{"compound": "AlGaN2 (0001)/WNi4 interface", "method": "ML-r²SCAN with HSE06 band edges", "remark": "this method failed a lab check", "n-SBH [eV]": 1.84}
{"compound": "AlN (10-10)/PdSn interface", "method": "ML-r²SCAN with HSE06 band edges", "remark": "this method failed a lab check", "n-SBH [eV]": 3.02}
{"compound": "GaSb (001)/Zr2Ga interface", "method": "ML-r²SCAN with HSE06 band edges", "remark": "this method failed a lab check", "n-SBH [eV]": 0.39}
{"compound": "Ga2AsP (110)/GdSi2 interface", "method": "ML-r²SCAN with HSE06 band edges", "remark": "this method failed a lab check; 4f levels left out", "n-SBH [eV]": 1.13}
{"compound": "Sc5Sn3 on Cd2SeTe(001)", "method": "ML-r²SCAN with HSE06 band edges", "remark": "this method failed a lab check", "n-SBH [eV]": -0.21}
{"compound": "InGaP2 (001)/Au3In interface", "method": "ML-r²SCAN with HSE06 band edges", "remark": "this method failed a lab check", "n-SBH [eV]": 1.05}
{"compound": "In2AsP (110)/Yb3Ge5 interface", "method": "ML-r²SCAN with HSE06 band edges", "remark": "this method failed a lab check", "n-SBH [eV]": -0.24}
{"compound": "In2AsP (001)/CoSn2 interface", "method": "ML-r²SCAN with HSE06 band edges", "remark": "this method failed a lab check", "n-SBH [eV]": 0.00}